# Values estimated by a neural network for materials that may not exist

[ML-r2SCAN+U] Co1 Cr2 Mn1 O6 (Ibca): bulk modulus = 211 GPa
[ML-r2SCAN+rVV10] AgScSe2(10-10) [P-3m1]/GeS(100) [Pnma] (remark: this method failed a lab check): work of separation = 0.31 J/m²